Estimated by a model fitted to DFT

Formula	System	Functional	E$_{bind}$ ($\mathrm{Si_{Y}}^{+1}$ + $\mathrm{N_{i}}^{-1}$ -> ($\mathrm{Si_{Y}}$–$\mathrm{N_{i}}$)$^{0}$, positive if bound) [eV]
cubic yttrium oxide	complex of an interstitial nitrogen atom and substitutional silicon on the yttrium site	ML-estimated HSE06	1.46